Machine-learning estimates, not calculations

Compound & Functional & Remark & Ideal work of separation [J m⁻²] \\
\hline
Ba2Nb5O9(001) on W2B(211) & estimated r²SCAN+rVV10 & - & 2.02 \\
Cu6Sn5(001) on CaCN2(01-12) & estimated r²SCAN+rVV10 & this method failed a lab check: work of separation & 0.82 \\
Ag2ZnSnS4(001) on NaScO2(0001) & estimated r²SCAN+rVV10 & - & 1.21 \\
FeRh(100) on CdSiAs2(101) & estimated r²SCAN+rVV10 & this method failed a lab check: work of separation & 2.01 \\